Rough figures, taken from calculations and perturbed at random

| Compound | Case | Theory | Binding energy for S_C (q = +2) + vanadium_Si (q = -1) → (S_C–vanadium_Si) (q = +1) (energy released on pairing) [eV] |
|---|---|---|---|
| 4H-SiC | sulfur dopant on a carbon site paired with a vanadium dopant on a silicon site | approximate HSE06 | 1.7 |